According to ML-r2SCAN with HSE06 band edges, a film of ScRe$_{2}$ on Ge(110) (remark: this method failed a lab check) has an electron barrier of 0.45 eV.